Predictions of a model fitted to DFT (not calculations):

[ML-r2SCAN] LiAsN2 (space group I-42d, no. 122): polaron binding energy E_pol (electron) = 85 meV
[ML-r2SCAN] LaAuGe3 (space group I4mm, no. 107): ω_max = 218 1/cm
[ML-r²SCAN+SOC] Cs3NiH5 (space group P4/mbm, no. 127): SOC-corrected r2SCAN band gap = 2.06 eV
[ML-r2SCAN] RbRhMo2O8 (space group I-4, no. 82): largest squared thickness coupling factor = 0.46 %
[ML-r2SCAN] Mg5ZnIn6 (space group Immm): universal anisotropy = 0.202
[ML-r²SCAN shifted to the HSE06 gap+SOC] AgAlMo2O8 (space group R-3, no. 148): Δn (long-wavelength limit) = 0.041
[ML-r2SCAN] Mg8Cu2PtO11 (space group Fm-3m, no. 225): largest local moment = 0.60 Bohr magnetons
[ML-r2SCAN] NbV2Ga2 (space group P4/mbm): maximum plasma energy ħω_p = 3.67 eV
[ML-r2SCAN] Tl3Cu2F9 (space group P-3m1, no. 164): ΔEf with SOC = -1.87 eV/atom
[ML-r2SCAN] ZrAl12 (space group Ia-3d, no. 230): reflectance at the dip minimum = 73.2 %
[ML-r²SCAN+rVV10 with HSE06 band edges] Ga3AlSb4 (space group P-43m, no. 215), Sb-on-Al antisite (SbAl), at the chemical potential limit most favorable to the defect (remark: further charges may be stable): formation energy at the VBM for charge state 0 = 1.82 eV
[ML-r2SCAN] Ag2HfAs2O6 (space group C2/m, no. 12): m*_DOS (electrons) = 0.73 m0
[ML-r2SCAN] SrTiIr2Ge (space group I-4m2, no. 119): reflectance at the dip minimum = 41.6 %
[ML-r²SCAN+rVV10] zirconium nitride bromide (space group P2_12_12, no. 18): vibrational Helmholtz free energy at 600 K = -99 meV/atom
[ML-r2SCAN] Ra2NbPdO6 (space group Fm-3m, no. 225): interband imaginary permittivity ε″ at 2 eV = 1.07
[ML-r²SCAN+rVV10 with HSE06 band edges] P63mc AlN(10-10) on Fm-3m PbS(111): conduction band offset ΔEc (positive if lower in the substrate) = 3.30 eV
[ML-r2SCAN] Zr4NbY3 (space group P4/mmm, no. 123): resistivity scaling figure of merit ρλ for the best axis = 11.7 ×10⁻¹⁶ Ω m²
[ML-r²SCAN shifted to the HSE06 gap] KNaThO3 (space group P2_1/m, no. 11): direct absorption onset at α = 10 μm⁻¹ = 5.83 eV
[ML-r2SCAN] Ca35Ga14CoPt14 (space group Ibca, no. 73): atomic volume = 24.8 Å³/atom
[ML-r2SCAN] La3Mg3Ir2Pd (space group P-62m, no. 189): ρ·λ = 21.6 ×10⁻¹⁶ Ω m²
[ML-r2SCAN] GeAgCd (space group P-62m, no. 189): abs. cross section per particle volume (small sphere in water, 400–700 nm) = 12.0 μm²/μm³
[ML-r2SCAN] Ca4Pt7Au6 (space group Im-3m, no. 229): absorptive part ε2 of the interband dielectric function averaged from 800 to 2500 nm = 31.7
[ML-r2SCAN] Ti3Zn2 (space group P-1): transverse acoustic velocity = 2.81 km s⁻¹
[ML-r2SCAN] Ta9Ir5Rh10W6 (space group Cm, no. 8): λ_dip (reflectance) = 613 nm